These calculated values have been blurred a little, so none is exact

Compound  Symmetry  System  Method  Remark  Result
alpha-alumina  -  vacancy-Ga pair (V_O–Ga_Al)  approximate HSE06 hybrid DFT  -  (+2/0) defect level above the top of the valence band 3.64 eV
alpha-quartz SiO2  P3221  N on O's site next to interstitial Cu  approximate HSE06 hybrid DFT  -  (+1/0) defect level above the top of the valence band 2.78 eV
diamond cubic silicon  Fd-3m  substitutional In (In_Si)  approximate HSE06 hybrid DFT  -  (0/-1) defect level above the top of the valence band 0 eV
4H-silicon carbide  -  vanadium dopant on a Si site  approximate HSE06 hybrid DFT  -  (0/-1) defect level above the top of the valence band 1.57 eV
HfSiO4  I41/amd  P on Si's site next to a vacancy of Si  approximate HSE06 hybrid DFT  P_Si–v_Si(+1) can rearrange into a lower defect; P_Si–v_Si can rearrange into a lower defect  (+1/0) defect level above the top of the valence band 2.18 eV
wurtzite aluminum nitride  P6_3mc  Ti-Be pair (Ti_Al–Be_Al)  approximate HSE06 hybrid DFT  -  (0/-1) defect level above the top of the valence band 3.91 eV
baddeleyite-type hafnium oxide  -  Ta-Mg pair (Ta_Hf–Mg_Hf)  approximate HSE06 hybrid DFT  -  (-1/-2) defect level above the top of the valence band 5.51 eV
rhombohedral perovskite lanthanum aluminate  -  vacancy-Sr pair (V_La–Sr_La)  approximate HSE06 hybrid DFT  -  (-3/-4) defect level above the top of the valence band 1.31 eV
zinc-blende gallium arsenide  -  O-N pair (O_As–N_As)  approximate HSE06 hybrid DFT  the host may rearrange around N_As–O_As(-1)  (+1/-1) defect level above the top of the valence band 1.3 eV
monoclinic ordered Hf0.5Zr0.5O2  Pc  W-C pair (W_Hf–C_O), modeled as an ordered alloy  approximate HSE06 hybrid DFT  the host may rearrange around C_O–W_Hf(+6); C_O–W_Hf(+6) may not be converged  (+6/0) defect level above the top of the valence band 2.3 eV
Si2N2O  Cmc21  vacancy of O next to a vacancy of Si  approximate HSE06 hybrid DFT  -  (0/-1) defect level above the top of the valence band 2.27 eV
bixbyite yttrium oxide  -  N-Hf pair (N_O–Hf_Y)  approximate HSE06 hybrid DFT  -  (0/-1) defect level above the top of the valence band 5.74 eV